{"formula": "Hg₂BeZnS₄", "sg": "I4̄2m", "xc": "ML-r²SCAN", "effective electron mass in the c direction [m₀]": 0.199}
{"formula": "Fr₂MgF₄", "sg": "P4/mmm", "xc": "ML-r²SCAN", "effective electron mass in the c direction [m₀]": 0.41}
{"formula": "BaMnO(LaO₃)", "sg": "Pnma", "xc": "ML-r2SCAN+U", "effective electron mass in the c direction [m₀]": 8.5}
{"formula": "GeSbS₂", "sg": "Pnma", "xc": "ML-r2SCAN+rVV10", "effective electron mass in the c direction [m₀]": 0.92}